# Values estimated by a neural network for materials that may not exist

With ML-HSE06, we obtain for Li₂Cu₅Si₄O₁₄ [P1̄, #2] an estimated energy band gap of 4.02 eV.